These calculated values have been blurred a little, so none is exact

zinc-blende InP (F-43m), S on P's site next to a vacancy of In by approximate DFT-HSE06 (remark: S_P–v_In(+1) can rearrange into a lower defect; S_P–v_In can rearrange into a lower defect; v_In(0) can rearrange into a lower defect; the host may rearrange around v_In(0); v_In can rearrange into a lower defect) → binding energy (positive if they attract) (S_P(+1) + v_In(0) → S_P–v_In(+1)) 0.47 eV
zincite (zinc oxide), defect pair of a substitutional Si impurity at the Zn site and a substitutional Ga impurity at the Zn site by approximate DFT-HSE06 → binding energy (positive if they attract) (between neutral defects) -1.02 eV